Machine-learning estimates, not calculations

At the surrogate r²SCAN+rVV10 level, a FeAl₆(001)/hexagonal La(0001) junction shows an interfacial work of separation of 2.6 J/m^2.
At the surrogate r²SCAN+rVV10 level, P63/mmc Co(10-11) on Fm-3m Ag(111) shows an interfacial work of separation of 2.6 J/m^2.
According to surrogate r²SCAN+rVV10, Sc(0001) on top of Ti-terminated 211 MAX-type Ti₂AlC(0001) (remark: this method has passed no lab check, and failed one on pairs that react) has an interfacial work of separation of 3.3 J/m^2.
At the surrogate r²SCAN+rVV10 level, a RbCaF₃(100)/AgLaOS(001) junction shows an interfacial work of separation of 0.6 J/m^2.
According to surrogate r²SCAN+rVV10, Pm-3m MgPd(111) on I4/m Hf5Te4(110) has an interfacial work of separation of 1.7 J/m^2.
According to surrogate r²SCAN+rVV10, an InSe(0001) (P6₃/mmc)/Ge₂As₂Te₅(0001) junction has an interfacial work of separation of 0.3 J/m^2.
According to surrogate r²SCAN+rVV10, P6222 NbGe2(0001) on R-3m RbSmS2(0001) (remark: this method failed a lab check: work of separation) has an interfacial work of separation of 0.3 J/m^2.
At the surrogate r²SCAN+rVV10 level, a 1T'-MoTe₂(001)/Ca₃GeO(121) junction (remark: this method failed a lab check: work of separation) shows an interfacial work of separation of 0.8 J/m^2.
According to surrogate r²SCAN+rVV10, Pt(111) on top of Zr-terminated 211 MAX-type Zr₂SnC(0001) (remark: this method has passed no lab check, and failed one on pairs that react) has an interfacial work of separation of 5.9 J/m^2.
According to surrogate r²SCAN+rVV10, Pm-3m ScPd3(111) on Cmcm LaRh(001) has an interfacial work of separation of 2.6 J/m^2.
At the surrogate r²SCAN+rVV10 level, a Rh(100)/Si₃Ge(110) [diamond structure (100)] junction (remark: this method failed a lab check: work of separation) shows an interfacial work of separation of 5 J/m^2.
According to surrogate r²SCAN+rVV10, a MnIr(101)/CoPt(001) junction has an interfacial work of separation of 4.7 J/m^2.